# Neural-network predictions for materials that may not exist

Zn4P6N12Te (space group No. 217) by ML-DFT (r2SCAN) => mean electron effective mass 0.78 m_e